These notes report only estimates from a machine-learned model of what the named methods would give, not calculations or measurements. Some random noise has been added.

When As on O's site next to Cd on Al's site in theta-Al2O3 (C2/m) is treated with ML-estimated DFT-HSE06, the binding energy (positive if they attract) (between neutral defects) is 2.1 eV.
We report the ML-estimated DFT-HSE06 pair binding energy (energy of the isolated neutral defects minus that of the neutral pair) for substitutional arsenic on the Se site and beryllium occupying one Mo site on neighbouring sites in MoSe2 monolayer as 0.87 eV.
Turning to the nearest-neighbour configuration of the La_W substitutional defect and substitutional antimony on the W site in WS2 monolayer, the ML-estimated DFT-HSE06 neutral-pair binding energy amounts to 1.3 eV.
The short answer is that the ML-estimated DFT-HSE06 binding energy (positive if they attract) (between neutral defects) for a Ba-for-Mo substitution adjacent to a Mo monovacancy in 2H-molybdenum disulfide is 1.51 eV.
The ML-estimated DFT-HSE06 data give the E_bind (isolated defects minus complex) for neutral pair from neutral constituents for the Nᵢ-S_O associate in cuprite copper(I) oxide as 0.81 eV.
For the pair binding energy (energy of the isolated neutral defects minus that of the neutral pair) of the nearest-neighbour configuration of a single molybdenum atom replacing W and one sodium atom in place of a host W atom in WSe2 monolayer, ML-estimated DFT-HSE06 yields 0.7 eV.
What does ML-estimated DFT-HSE06 give for the binding energy Eb (neutral defects, energy cost of separating the pair) of Pd_{Zr}-C_{O} in baddeleyite (ZrO2)? 3.6 eV.
The binding energy E_b (neutral pair from neutral constituents, positive = bound) obtained with ML-estimated DFT-HSE06 for a defect pair of Sb replacing S and Ni replacing Mo in 2H-molybdenum disulphide is 0.8 eV.
